Properties predicted by machine learning for real and hypothetical materials.

Task: estimate the ML-r²SCAN+rVV10 with HSE06 band edges result for 1L HfS2 supported on Sb(0001) (remark: this method failed a lab check).
Answer: electron Schottky barrier 0.24 eV

Task: estimate the ML-r²SCAN+rVV10 with HSE06 band edges result for 1L MoSi2N4 supported on Cr(100) (remark: this method failed a lab check).
Answer: electron Schottky barrier -0.03 eV

Task: estimate the ML-r²SCAN+rVV10 with HSE06 band edges result for 1L InSe supported on Ni(111) (remark: this method failed a lab check).
Answer: electron Schottky barrier 0.35 eV

Task: estimate the ML-r²SCAN+rVV10 with HSE06 band edges result for 1L Sb2Te3 supported on Zn(10-10) (remark: this method failed a lab check).
Answer: electron Schottky barrier -0.15 eV

Task: estimate the ML-r²SCAN+rVV10 with HSE06 band edges result for 1L WSe2 supported on 1T-TaSe2 (remark: this method failed a lab check).
Answer: electron Schottky barrier 1.43 eV

Q: What does ML-r²SCAN+rVV10 with HSE06 band edges give for 1L GeS supported on Os(0001) (remark: this method failed a lab check)?
A: The electron Schottky barrier is 0.92 eV.

Task: estimate the ML-r²SCAN+rVV10 with HSE06 band edges result for 1L WSi2N4 supported on TaN(100) (remark: this method failed a lab check).
Answer: electron Schottky barrier 0.09 eV

Q: What does ML-r²SCAN+rVV10 with HSE06 band edges give for 1L PdS2 supported on NiSi2(110) (remark: this method failed a lab check)?
A: The electron Schottky barrier is 0.68 eV.

Task: estimate the ML-r²SCAN+rVV10 with HSE06 band edges result for monolayer Sb2Te3 on IrO2(110) (remark: this method failed a lab check).
Answer: electron Schottky barrier 0.07 eV

Task: estimate the ML-r²SCAN+rVV10 with HSE06 band edges result for monolayer Bi2Te3 on In(001) (remark: this method failed a lab check).
Answer: electron Schottky barrier -0.75 eV

Task: estimate the ML-r²SCAN+rVV10 with HSE06 band edges result for 1L GeSe supported on Pd(111) (remark: this method failed a lab check).
Answer: electron Schottky barrier 0.91 eV

Task: estimate the ML-r²SCAN+rVV10 with HSE06 band edges result for monolayer PtSe2 on Cd(0001) (remark: this method failed a lab check).
Answer: electron Schottky barrier 0.55 eV

Q: What does ML-r²SCAN+rVV10 with HSE06 band edges give for monolayer h-BN on ZrN(100) (remark: this method failed a lab check)?
A: The electron Schottky barrier is 0.72 eV.

Q: What does ML-r²SCAN+rVV10 with HSE06 band edges give for monolayer HfSe2 on PtTe2 (remark: this method failed a lab check)?
A: The electron Schottky barrier is 0.22 eV.

Task: estimate the ML-r²SCAN+rVV10 with HSE06 band edges result for 1L PtS2 supported on Ga(010) (remark: this method failed a lab check).
Answer: electron Schottky barrier 0.99 eV

Q: What does ML-r²SCAN+rVV10 with HSE06 band edges give for monolayer ZrNCl on CuZn(110) (remark: this method failed a lab check)?
A: The electron Schottky barrier is 0.26 eV.

Q: What does ML-r²SCAN+rVV10 with HSE06 band edges give for 1L WSSe (Se side down) supported on Ni(100) (remark: this method failed a lab check)?
A: The electron Schottky barrier is 0.98 eV.

Q: What does ML-r²SCAN+rVV10 with HSE06 band edges give for 1L WSi2N4 supported on Ca2N (remark: this method failed a lab check)?
A: The electron Schottky barrier is 0.20 eV.

Task: estimate the ML-r²SCAN+rVV10 with HSE06 band edges result for 1L GeS supported on Nb2CS2 (remark: this method failed a lab check).
Answer: electron Schottky barrier 2.15 eV

Q: What does ML-r²SCAN+rVV10 with HSE06 band edges give for 1L SnS2 supported on Zn(10-10) (remark: this method failed a lab check)?
A: The electron Schottky barrier is 0.18 eV.

Q: What does ML-r²SCAN+rVV10 with HSE06 band edges give for 1L PbI2 supported on Pd(110) (remark: this method failed a lab check)?
A: The electron Schottky barrier is 0.88 eV.

Task: estimate the ML-r²SCAN+rVV10 with HSE06 band edges result for 1L phosphorene supported on Zr(0001) (remark: this method failed a lab check).
Answer: electron Schottky barrier 0.80 eV

Task: estimate the ML-r²SCAN+rVV10 with HSE06 band edges result for 1L PtSe2 supported on Os(0001) (remark: this method failed a lab check).
Answer: electron Schottky barrier 1.14 eV

Task: estimate the ML-r²SCAN+rVV10 with HSE06 band edges result for 1L arsenene supported on Fe(110) (remark: this method failed a lab check).
Answer: electron Schottky barrier 0.79 eV

Task: estimate the ML-r²SCAN+rVV10 with HSE06 band edges result for 1L BiOI supported on NiSi2(111) (remark: this method failed a lab check).
Answer: electron Schottky barrier -0.25 eV

Task: estimate the ML-r²SCAN+rVV10 with HSE06 band edges result for monolayer HfSe2 on Pt(100) (remark: this method failed a lab check).
Answer: electron Schottky barrier 0.49 eV

Q: What does ML-r²SCAN+rVV10 with HSE06 band edges give for 1L HfSe2 supported on RhTe2 (remark: this method failed a lab check)?
A: The electron Schottky barrier is 0.33 eV.

Task: estimate the ML-r²SCAN+rVV10 with HSE06 band edges result for monolayer phosphorene on Co(10-10) (remark: this method failed a lab check).
Answer: electron Schottky barrier 0.61 eV

Task: estimate the ML-r²SCAN+rVV10 with HSE06 band edges result for 1L BiOBr supported on Tl(0001) (remark: this method failed a lab check).
Answer: electron Schottky barrier -0.52 eV

Q: What does ML-r²SCAN+rVV10 with HSE06 band edges give for 1L WSi2N4 supported on Ru(10-10) (remark: this method failed a lab check)?
A: The electron Schottky barrier is 0.64 eV.

Q: What does ML-r²SCAN+rVV10 with HSE06 band edges give for 1L phosphorene supported on ZrTe2 (remark: this method failed a lab check)?
A: The electron Schottky barrier is 1.08 eV.

Q: What does ML-r²SCAN+rVV10 with HSE06 band edges give for 1L MoSi2N4 supported on Pd(110) (remark: this method failed a lab check)?
A: The electron Schottky barrier is 0.45 eV.